{"compound": "Ac₂NPo", "space_group": "No. 129", "system": "(111) slab", "method": "an ML model of the study of adsorption in HSE06 (starting from r2SCAN's structures)", "E_ad of H using HSE06 [eV]": -0.8}
{"compound": "CsRb₆YMgF₁₂", "space_group": "No. 139", "method": "ML-r²SCAN", "shear elastic modulus [GPa]": 16}
{"compound": "a-Hf₀.₉Ti₀.₁O₂/GaN insulator-semiconductor interface", "method": "ML-r2SCAN with hybrid band edges", "remark": "a learned potential made the glass; this method failed a lab check", "conduction-edge offset (insulator relative to the semiconductor) [eV]": 1.5}
{"compound": "Ag₄GeO₄", "space_group": "No. 2", "method": "ML-r²SCAN", "electronic contribution to the dielectric constant": 6.0}
{"compound": "Li4CaAs2", "space_group": "R-3m", "method": "ML-r²SCAN", "lattice contribution to the thermal conductivity at 300 K (directional average, single isotope per element, r2SCAN + BTE) [W/(m K)]": 4}
{"compound": "Co₃Rh on an a-HfO₂ substrate, with 7 interfacial O atoms per nm²", "method": "ML-r²SCAN", "remark": "a learned potential made the glass", "rigid work of separation [J m⁻²]": 2.5}
{"compound": "Si(111) contacted by Hf₅Si₃, with N segregated at the interface", "method": "ML-r²SCAN", "γ_int [J m⁻²]": 0.3}
{"compound": "Ti₄NSe₅", "space_group": "No. 12", "system": "(201̄) slab", "method": "ML-r²SCAN", "work function Φ [eV]": 5.0}